These calculated values have been blurred a little, so none is exact.

The transition level above valence band (0/-1) obtained with approximate HSE for the Zr–Ge complex (ZrAl–GeAl) in alpha-Al<sub>2</sub>O<sub>3</sub> (R-3c) is 6.6 eV.
When In0.4375Ga0.5625As/GaAs0.375Sb0.625 on InP(001) is treated with approximate HSE06 + spin-orbit coupling, the hole barrier from the first layer into the second is -0.48 eV.
The value we adopt for the approximate r²SCAN upper bound on the migration barrier (in all three dimensions) of vacancy-mediated Mn diffusion on the Ti sublattice in C54 TiSi<sub>2</sub> is about 4.2 eV.
Result for Mg migration by the vacancy mechanism in Al (Fm-3m, fcc, on Al's site, paired with a vacancy of Al), approximate r²SCAN level, vacancy formation energy: 0.86 eV.
The short answer is that the approximate HSE binding energy (positive if they attract) (between neutral defects) for In on Si's site next to In on Si's site in diamond cubic Si (Fd-3m) is 1.48 eV.
At the approximate PBE0 level, the transition level above valence band (+4/+3) for the Ga–C complex (GaAl–CO) in alpha-Al<sub>2</sub>O<sub>3</sub> (remark: C_O–Ga_Al(+4) may not be converged) is 1.82 eV.
Here the migration barrier (in all three dimensions) for vacancy-mediated P diffusion on the As sublattice in AlAs (1+ charge state) (remark: The lowest form's or the saddle's largest moves, in the smaller cell and then in HSE06, add up to over 0.8 Å, so HSE06's value is less sure) is given by approximate HSE as 2.64 eV.
The approximate HSE data give the binding energy (positive if they attract) (between neutral defects) for the O–Mg complex (O<sub>i</sub>–Mg<sub>Si</sub>) in 4H-SiC as about 1.79 eV.
Density functional theory with approximate HSE puts the binding energy (positive if they attract) (between neutral defects) for the Ca–B complex (CaGa–BGa) in GaN at 0.4 eV.
